Estimates only: a machine-learned model predicted what each named method would give, and no value below is a calculation or measurement. Some random noise has been added.

The total association energy (energy released when the vacancy and all dopants come together, all species neutral) obtained with ML-estimated HSE06 for the dopant-decorated vacancy CBe3V in diamond cubic Si (Fd-3m) is 5.23 eV.
We report the ML-estimated HSE06 incremental interstitial binding energy for the defect in silicon made by adding the Fe interstitial to the Ga2V complex (remark: all defects neutral) as 2.6 eV.
The interstitial trapping energy obtained with ML-estimated HSE06 for interstitial S trapped by a vacancy whose nearest neighbours include two N in Ge (remark: all defects neutral) is 3.5 eV.
The predicted binding energy of the complex for neutral pair from neutral constituents (positive = bound) for a pair made of Si-site Na and Si-site Ga in zinc-blende SiGe (F-43m, modeled as an ordered alloy), using ML-estimated HSE06, is 0.6 eV.
